Neural-network predictions for known or invented materials (not first-principles results)

GaAs0.9375P0.0625/Al0.75Ga0.25As on InP(001) by ML-HSE06+SOC (remark: this method failed a lab check) → conduction band offset of Al0.75Ga0.25As with respect to GaAs0.9375P0.0625 0.43 eV
MgS/In0.0625Al0.9375As0.4375Sb0.5625 heterostructure, strained to GaAs (001) by ML-HSE06+SOC (remark: this method failed a lab check) → conduction band offset of In0.0625Al0.9375As0.4375Sb0.5625 with respect to MgS -0.29 eV